an YPt₃/GaN(0001̄) Schottky junction was studied in ML-r2SCAN with HSE06 band edges (remark: this method failed a lab check), where its electron barrier equals 1.21 eV. a ScNi₂/GaP(001) Schottky junction was studied in ML-r2SCAN with HSE06 band edges (remark: this method failed a lab check), where its electron barrier equals 0.93 eV. Within ML-r2SCAN with HSE06 band edges, a NbO/CdTe(110) Schottky junction (remark: this method failed a lab check) is found to have an electron barrier of 0.21 eV. a Eu/Ge(111) Schottky junction was studied in ML-r2SCAN with HSE06 band edges (remark: this method failed a lab check), where its electron barrier equals 0.51 eV. Within ML-r2SCAN with HSE06 band edges, HfPt3 on BAs(110) (remark: this method failed a lab check) is found to have an electron barrier of 1.45 eV. Within ML-r2SCAN with HSE06 band edges, a VP/InGaP₂(001) Schottky junction (remark: this method failed a lab check) is found to have an electron barrier of 0.90 eV. Within ML-r2SCAN with HSE06 band edges, a PdCu/Cd₂SeTe(110) Schottky junction (remark: this method failed a lab check) is found to have an electron barrier of -0.02 eV. a Ta₂Co/GaP(110) Schottky junction was studied in ML-r2SCAN with HSE06 band edges (remark: this method failed a lab check), where its electron barrier equals 1.16 eV. a TaNi₂/Cd₂SeTe(001) Schottky junction was studied in ML-r2SCAN with HSE06 band edges (remark: this method failed a lab check), where its electron barrier equals 0.16 eV. Within ML-r2SCAN with HSE06 band edges, a HfNi₂Ga/AlGaN₂(101̄0) Schottky junction (remark: this method failed a lab check) is found to have an electron barrier of 1.66 eV. La2Ni3 on SiGe(110) was studied in ML-r2SCAN with HSE06 band edges (remark: this method failed a lab check), where its electron barrier equals 0.70 eV. Within ML-r2SCAN with HSE06 band edges, PdBi2 on β-Ga2O3(100) (remark: this method failed a lab check) is found to have an electron barrier of 0.42 eV. a MoAl₅/Ge(110) Schottky junction was studied in ML-r2SCAN with HSE06 band edges (remark: this method failed a lab check), where its electron barrier equals 0.54 eV. Within ML-r2SCAN with HSE06 band edges, a Nb₂Se₃/In₂AsP(110) Schottky junction (remark: this method failed a lab check) is found to have an electron barrier of 0.03 eV. Within ML-r2SCAN with HSE06 band edges, a Cd/GaN(0001) Schottky junction (remark: this method failed a lab check) is found to have an electron barrier of 0.72 eV. ScNiGa2 on Ga2AsSb(110) was studied in ML-r2SCAN with HSE06 band edges (remark: this method failed a lab check), where its electron barrier equals -0.03 eV.